compound, theory, remark, ideal work of separation [J/m²]
CoAl(110)/Al-terminated AlB2(10−14) interface, ML-r²SCAN+rVV10, this method failed a lab check, 3.06
Na(110)/Pt-terminated PtCoO2(0001) interface, ML-r²SCAN+rVV10, this method failed a lab check, 2.71